Surrogate-model predictions:

At the ML-DFT (r2SCAN) level, a largely disordered Sb3Zr gate on a-SiO2 (remark: a learned potential made the glass; this method failed a lab check) shows an effective work function of 4.23 eV.
According to ML-DFT (r2SCAN), a BaPb gate on a-ZrO2, interfacial oxygen 7 nm⁻² (remark: a learned potential made the glass; this method failed a lab check) has an effective work function of 3.91 eV.
At the ML-DFT (r2SCAN) level, a largely disordered Ta3Sr gate on a-Al2O3 (remark: a learned potential made the glass; this method failed a lab check) shows an effective work function of 3.26 eV.
At the ML-DFT (r2SCAN) level, a crystalline TaWN2 gate on a-ZrO2, interfacial oxygen 4.5 nm⁻² (remark: a learned potential made the glass; this method failed a lab check) shows an effective work function of 4.44 eV.
According to ML-DFT (r2SCAN), FeY on amorphous Al2O3 (remark: a learned potential made the glass; this method failed a lab check) has an effective work function of 3.34 eV.
According to ML-DFT (r2SCAN), a crystalline W3Mg gate on a-ZrO2, interfacial oxygen 7 nm⁻² (remark: a learned potential made the glass; this method failed a lab check) has an effective work function of 3.83 eV.
At the ML-DFT (r2SCAN) level, Hf3Sc on amorphous HfO2 (remark: a learned potential made the glass; this method failed a lab check) shows an effective work function of 3.43 eV.
At the ML-DFT (r2SCAN) level, a largely disordered CrZr gate on a-Al2O3 (remark: a learned potential made the glass; this method failed a lab check) shows an effective work function of 3.53 eV.
According to ML-DFT (r2SCAN), a BePb gate on a-Al2O3 (remark: a learned potential made the glass; this method failed a lab check) has an effective work function of 3.78 eV.
At the ML-DFT (r2SCAN) level, Ta3Ni on amorphous HfO2 (remark: a learned potential made the glass; this method failed a lab check) shows an effective work function of 3.78 eV.
According to ML-DFT (r2SCAN), a crystalline CaAlN2 gate on a-HfO2 (remark: a learned potential made the glass; this method failed a lab check) has an effective work function of 3.61 eV.
According to ML-DFT (r2SCAN), crystalline Os3Ti on amorphous ZrO2 (remark: a learned potential made the glass; this method failed a lab check) has an effective work function of 4.27 eV.
According to ML-DFT (r2SCAN), a crystalline WMoN2 gate on a-HfO2, interfacial oxygen 2 nm⁻² (remark: a learned potential made the glass; this method failed a lab check) has an effective work function of 4.41 eV.
According to ML-DFT (r2SCAN), an Ir3Y gate on a-Al2O3, interfacial oxygen 2 nm⁻² (remark: a learned potential made the glass; this method failed a lab check) has an effective work function of 4.25 eV.
At the ML-DFT (r2SCAN) level, a ZnSi gate on a-ZrO2 (remark: a learned potential made the glass; this method failed a lab check) shows an effective work function of 3.92 eV.
According to ML-DFT (r2SCAN), a Pd3Os gate on a-SiO2 (remark: a learned potential made the glass; this method failed a lab check) has an effective work function of 4.56 eV.
At the ML-DFT (r2SCAN) level, a PtZr gate on a-Al2O3 (remark: a learned potential made the glass; this method failed a lab check) shows an effective work function of 3.86 eV.
At the ML-DFT (r2SCAN) level, largely disordered BeW on amorphous HfO2 with 4.5 O/nm² between them (remark: a learned potential made the glass; this method failed a lab check) shows an effective work function of 4.12 eV.
According to ML-DFT (r2SCAN), a crystalline Ag3Mo gate on a-SiO2 (remark: a learned potential made the glass; this method failed a lab check) has an effective work function of 4.11 eV.
According to ML-DFT (r2SCAN), Cr3Pb on amorphous Al2O3 (remark: a learned potential made the glass; this method failed a lab check) has an effective work function of 4.32 eV.
According to ML-DFT (r2SCAN), a crystalline Hf3CaN4 gate on a-ZrO2 (remark: a learned potential made the glass; this method failed a lab check) has an effective work function of 3.44 eV.
At the ML-DFT (r2SCAN) level, a crystalline Nb3W gate on a-HfO2 (remark: a learned potential made the glass; this method failed a lab check) shows an effective work function of 3.80 eV.
According to ML-DFT (r2SCAN), a crystalline IrW gate on a-HfO2, interfacial oxygen 7 nm⁻² (remark: a learned potential made the glass; this method failed a lab check) has an effective work function of 5.33 eV.
At the ML-DFT (r2SCAN) level, a crystalline IrSe gate on a-HfO2 (remark: a learned potential made the glass; this method failed a lab check) shows an effective work function of 4.74 eV.
At the ML-DFT (r2SCAN) level, a BaCo gate on a-Al2O3 (remark: a learned potential made the glass; this method failed a lab check) shows an effective work function of 3.23 eV.
At the ML-DFT (r2SCAN) level, an AuIr gate on a-ZrO2 (remark: a learned potential made the glass; this method failed a lab check) shows an effective work function of 4.80 eV.
At the ML-DFT (r2SCAN) level, a crystalline Ni3Pt gate on a-SiO2 (remark: a learned potential made the glass; this method failed a lab check) shows an effective work function of 4.77 eV.
According to ML-DFT (r2SCAN), Be3Ta on amorphous HfO2 (remark: a learned potential made the glass; this method failed a lab check) has an effective work function of 3.63 eV.
At the ML-DFT (r2SCAN) level, a crystalline MoZrC2 gate on a-Al2O3, interfacial oxygen 4.5 nm⁻² (remark: a learned potential made the glass; this method failed a lab check) shows an effective work function of 4.10 eV.
According to ML-DFT (r2SCAN), a PdTi gate on a-HfSiO4 (remark: a learned potential made the glass; this method failed a lab check) has an effective work function of 4.12 eV.
According to ML-DFT (r2SCAN), an Ir3Tl gate on a-SiO2 (remark: a learned potential made the glass; this method failed a lab check) has an effective work function of 4.09 eV.
At the ML-DFT (r2SCAN) level, a largely disordered Cd gate on a-ZrO2 (remark: a learned potential made the glass; this method failed a lab check) shows an effective work function of 3.88 eV.